Machine-learning estimates for materials that may not exist (not first-principles results).

ML-HSE06 + SOC predicts that the interface of In0.1875Al0.625Ga0.1875As0.375P0.625 with Ga0.5In0.5P, (110) orientation, at the in-plane lattice constant of GaAs (remark: this method failed a lab check) has a conduction band step from In0.1875Al0.625Ga0.1875As0.375P0.625 to In0.5Ga0.5P of 0.02 eV.
ML-HSE06 + SOC predicts that the interface of Al0.25In0.75P with AlSb0.8125As0.1875, (001) orientation, at the in-plane lattice constant of InAs (remark: this method failed a lab check) has a conduction band step from In0.75Al0.25P to AlAs0.1875Sb0.8125 of 0.61 eV.